# Learned estimates of DFT results for materials that may not exist (not simulated directly)

ML-r²SCAN run on a-Al2O3 with a crystalline HfV overlayer (remark: a learned potential made the glass) finished: work of separation W_sep without relaxation = 4.0 J m⁻²
ML-r²SCAN run on a-ZrO2 with a Pt3Os overlayer (remark: a learned potential made the glass) finished: work of separation W_sep without relaxation = 1.6 J m⁻²
ML-r²SCAN run on a-Al2O3 with a Ba3Re overlayer (remark: a learned potential made the glass) finished: work of separation W_sep without relaxation = 2.3 J m⁻²
ML-r²SCAN run on a-SiO2 with a largely disordered CaAl overlayer (remark: a learned potential made the glass) finished: work of separation W_sep without relaxation = 2.7 J m⁻²
ML-r²SCAN run on MnW on amorphous SiO2 (remark: a learned potential made the glass) finished: work of separation W_sep without relaxation = 1.9 J m⁻²
ML-r²SCAN run on largely disordered Mg3Nb on amorphous ZrO2 (remark: a learned potential made the glass) finished: work of separation W_sep without relaxation = 2.8 J m⁻²
ML-r²SCAN run on a-Al2O3 with a largely disordered Pb3Fe overlayer (remark: a learned potential made the glass) finished: work of separation W_sep without relaxation = 0.3 J m⁻²
ML-r²SCAN run on a-ZrO2 with a crystalline IrN overlayer, with 2 O/nm² at the interface (remark: a learned potential made the glass) finished: work of separation W_sep without relaxation = 2.7 J m⁻²
ML-r²SCAN run on a-HfO2 with a crystalline W3MoN4 overlayer (remark: a learned potential made the glass) finished: work of separation W_sep without relaxation = 1.7 J m⁻²
ML-r²SCAN run on a-ZrO2 with a V3W overlayer (remark: a learned potential made the glass) finished: work of separation W_sep without relaxation = 3.8 J m⁻²
ML-r²SCAN run on Rh3Ir on amorphous Al2O3 (remark: a learned potential made the glass) finished: work of separation W_sep without relaxation = 1.4 J m⁻²
ML-r²SCAN run on a-SiO2 with a RuSc overlayer (remark: a learned potential made the glass) finished: work of separation W_sep without relaxation = 2.6 J m⁻²
ML-r²SCAN run on W3Ta on amorphous HfO2 (remark: a learned potential made the glass) finished: work of separation W_sep without relaxation = 3.2 J m⁻²
ML-r²SCAN run on a-Al2O3 with a crystalline Mo3ZnN4 overlayer (remark: a learned potential made the glass) finished: work of separation W_sep without relaxation = 1.5 J m⁻²
ML-r²SCAN run on a-Al2O3 with a crystalline Nb3Mg overlayer (remark: a learned potential made the glass) finished: work of separation W_sep without relaxation = 2.8 J m⁻²
ML-r²SCAN run on a-SiO2 with a Ta3Pt overlayer (remark: a learned potential made the glass) finished: work of separation W_sep without relaxation = 2.1 J m⁻²
ML-r²SCAN run on crystalline Ni3Al on amorphous Al2O3 with 2 O/nm² between them (remark: a learned potential made the glass) finished: work of separation W_sep without relaxation = 2.0 J m⁻²
ML-r²SCAN run on Ba3Cd on amorphous Al2O3 (remark: a learned potential made the glass) finished: work of separation W_sep without relaxation = 2.4 J m⁻²
ML-r²SCAN run on crystalline W3TiC4 on amorphous ZrO2 with 7 O/nm² between them (remark: a learned potential made the glass) finished: work of separation W_sep without relaxation = 3.0 J m⁻²
ML-r²SCAN run on crystalline Au3AlC4 on amorphous HfSiO4 (remark: a learned potential made the glass) finished: work of separation W_sep without relaxation = 1.2 J m⁻²
ML-r²SCAN run on crystalline Pd3Ti on amorphous Al2O3 (remark: a learned potential made the glass) finished: work of separation W_sep without relaxation = 2.4 J m⁻²
ML-r²SCAN run on a-ZrO2 with an Au3Ba overlayer (remark: a learned potential made the glass) finished: work of separation W_sep without relaxation = 1.5 J m⁻²
ML-r²SCAN run on a-Al2O3 with a Ta3Zn overlayer (remark: a learned potential made the glass) finished: work of separation W_sep without relaxation = 1.9 J m⁻²
ML-r²SCAN run on a-HfO2 with a Ga3Al overlayer, with 7 O/nm² at the interface (remark: a learned potential made the glass) finished: work of separation W_sep without relaxation = 3.6 J m⁻²
ML-r²SCAN run on a-ZrO2 with a largely disordered RhHf overlayer (remark: a learned potential made the glass) finished: work of separation W_sep without relaxation = 4.4 J m⁻²
ML-r²SCAN run on a-ZrO2 with a crystalline W3SrN4 overlayer (remark: a learned potential made the glass) finished: work of separation W_sep without relaxation = 2.2 J m⁻²
ML-r²SCAN run on a-HfSiO4 with a Pt3Ta overlayer, with 4.5 O/nm² at the interface (remark: a learned potential made the glass) finished: work of separation W_sep without relaxation = 1.8 J m⁻²
ML-r²SCAN run on Sc3Ga on amorphous SiO2 (remark: a learned potential made the glass) finished: work of separation W_sep without relaxation = 3.3 J m⁻²
ML-r²SCAN run on a-ZrO2 with a Pt3Ru overlayer, with 4.5 O/nm² at the interface (remark: a learned potential made the glass) finished: work of separation W_sep without relaxation = 2.3 J m⁻²
ML-r²SCAN run on a-ZrO2 with a Ti3Li overlayer (remark: a learned potential made the glass) finished: work of separation W_sep without relaxation = 4.1 J m⁻²
ML-r²SCAN run on TiLu on amorphous HfO2 with 7 O/nm² between them (remark: a learned potential made the glass) finished: work of separation W_sep without relaxation = 3.7 J m⁻²
ML-r²SCAN run on a-HfO2 with a crystalline TiVN2 overlayer, with 7 O/nm² at the interface (remark: a learned potential made the glass) finished: work of separation W_sep without relaxation = 4.1 J m⁻²